Within ML-r2SCAN on a learned potential's paths, Sn migration by the vacancy mechanism in Li4Sn3O8 (P4132) (charge: 3, path: the easiest) is found to have a migration barrier of 1.5 eV.

The (20-1) surface of Ag2TiTe3 (C2/m) (from the bulk band edges) was studied in ML-r2SCAN+rVV10, where its ionization potential equals 5.0 eV.